Calculated results with some random noise added

With approximate HSE06, we obtain for the Ga_Mg-N_O pair in rock-salt MgO (remark: Ga_Mg–N_O(+4) may not be converged) a binding energy of the pair in charge state +4 of -0.71 eV. Calculations on a vacancy left by a missing Si atom paired with substitutional S on the C site at nearest-neighbour distance in 4H-SiC with approximate HSE06 (remark: S_C–v_Si can rearrange into a lower defect; v_Si can rearrange into a lower defect) yield a binding energy (positive if they attract) (S_C(+1) + v_Si(-2) → S_C–v_Si(-1)) of 5.74 eV. Calculations on Al at a Ga site paired with a Li atom occupying a Ga site in monoclinic Ga2O3 with approximate HSE06 yield a complex binding energy for total charge 0 of 0 eV. Calculations on Cu in interstitial configuration, q = +2 in hafnon, HfSiO4 (unpaired electrons: 1) with approximate r2SCAN yield a hopping barrier for long-range diffusion (along [0 0 1]) of 0.35 eV. Calculations on La interstitial [+3] in orthorhombic Si2N2O with approximate r2SCAN yield a diffusion barrier (along [0 0 1]) of 1.25 eV. With approximate HSE06, we obtain for the nearest-neighbour pair of a single As vacancy and In on the Ga sublattice in zinc-blende GaAs (remark: v_As can rearrange into a lower defect) a binding energy (positive if they attract) (In_Ga(0) + v_As(-1) + e⁻ → In_Ga–v_As(-2)) of 0.61 eV. With approximate HSE06, we obtain for Be on Ga's site next to Be on Ga's site in CuAu-I ordered InGaAs2 [P-4m2] (an ordered alloy) (remark: Be_Ga–Be_Ga(-2) can rearrange into a lower defect) a binding energy (positive if they attract) (between neutral defects) of -0.13 eV. With approximate HSE06, we obtain for C at an O site next to an extra, interstitial Cu atom in α-quartz SiO2 (remark: C_O–Cu_i(+3) may not be converged; the host may rearrange around C_O–Cu_i(+3)) a complex binding energy with E_F at the valence band's top of -2.5 eV. Calculations on the F_O-Li_Zn complex in wurtzite ZnO with approximate HSE06 (remark: Li_Zn probably holds its hole too weakly here) yield an energy gain upon F_O(+1) + Li_Zn(-1) → F_O–Li_Zn(0) of 0.83 eV. With approximate HSE06, we obtain for a single F atom replacing O immediately neighbouring the Nb-on-Zr substitution in monoclinic ZrO2 [P21/c] an energy of the +2/+1 transition above the valence band top of 3.27 eV. With approximate HSE06, we obtain for the Ge_Al substitutional defect adjacent to a single Al vacancy in alpha-Al2O3 (remark: Ge_Al–v_Al(+2) can rearrange into a lower defect; the host may rearrange around Ge_Al–v_Al(+2); Ge_Al–v_Al can rearrange into a lower defect; the host may rearrange around v_Al(+1); v_Al can rearrange into a lower defect) a defect-pair binding energy for Ge_Al(+1) + v_Al(+1) → Ge_Al–v_Al(+2) of 0.38 eV. Calculations on O on P's site next to interstitial H in zinc-blende InP [F-43m] with approximate HSE06 yield a binding energy associated with O_P(+1) + H_i(+1) → O_P–H_i(+2) of 0.92 eV. Calculations on the 1NN complex of one Si atom in place of a host Hf atom with Si on the Hf sublattice in Hf0.5Zr0.5O2 in hafnia's polar orthorhombic form, with Hf and Zr in alternate (001) planes with approximate HSE06 yield a neutral complex dissociation energy of 1.24 eV. With approximate HSE06, we obtain for the nearest-neighbour configuration of the Si-on-Ga substitution and Mg occupying one Ga site in zinc-blende GaP [F-43m] a binding energy (positive if they attract) (between neutral defects) of 2.52 eV. With approximate HSE06, we obtain for carbon at a boron site beside a beryllium atom occupying a boron site in h-BN [P63/mmc] a 0/-1 charge-state transition energy above the VBM of 4.67 eV. With approximate HSE06, we obtain for O on N's site next to Si on N's site in beta-Si3N4 [P63/m] (remark: some electrons of O_N–Si_N(-4) may be the host's own; O_N–Si_N(-4) may not be converged) a thermodynamic charge transition level (-2/-4) from the valence band of 5.69 eV. Calculations on a single Ga atom replacing Si directly beside the Se_Si substitutional defect in silicon with approximate HSE06 yield a complex binding energy with E_F at the valence band's top of 1.34 eV. With approximate HSE06, we obtain for Y on Al's site next to interstitial H in w-AlN a location of ε(+1/-1) above the valence band edge of 3.44 eV. With approximate r2SCAN, we obtain for the Br interstitial [+1] in HfO2 (polar orthorhombic) a long-range migration barrier (along [1 0 0]) of 0.95 eV. With approximate HSE06, we obtain for Hf substituting for In next to one W atom in place of a host In atom in bixbyite In2O3 (remark: Hf_In–W_In(+4) may not be converged) a binding energy (positive if they attract) (Hf_In(+1) + W_In(+3) → Hf_In–W_In(+4)) of -1.17 eV. Calculations on Sn on Ga's site next to a vacancy of N in wurtzite GaN [P63mc] with approximate HSE06 yield a neutral complex dissociation energy of 1.36 eV. Calculations on the V_W-V_W complex in bulk 2H-WSe2 with approximate HSE06 yield a charge-neutral pair binding energy of 3.03 eV. With approximate HSE06, we obtain for one Si atom in place of a host As atom immediately neighbouring one Si atom in place of a host As atom in zinc-blende BAs a binding energy (positive if they attract) (Si_As(-1) + Si_As(-1) + h⁺ → Si_As–Si_As(-1)) of -0.01 eV. With approximate HSE06, we obtain for substitutional Ca on the La sublattice next to Mg substituting for Al in rhombohedral LaAlO3 a binding energy (positive if they attract) (Ca_La(0) + Mg_Al(0) → Ca_La–Mg_Al(0)) of 0.76 eV.